Estimates, from a fitted model

Table. ML-estimated nanoindentation hardness [GPa].
Gd₂C₃ (gadolinium sesquicarbide) (I4̄3d, No. 220), 8.7
Hf0.47Zr0.53B2, 19.3
CeP₄Co (Pbam, No. 55), 9.0
Mn₂AlSi₂, 7.4
Ti₀.₉₂V₀.₀₈C, 31.4
Sn₇Ni₁₆Mg₆, 4.82
Pb₀.₉₅Fe₀.₀₇Mo₁.₉₃Ti₀.₀₅Ta₀.₀₁O₆, 4.19
Ce0.59La0.41, 0.409
Sc₃Si (Pm3̄m, No. 221), 4.38
Re₂V₅, 6.5
Re₂YC₂, 9.2
Rh₅Ni₃, 1.45
Ce₂Nb₂P₃Au₃O₂₀, 5.7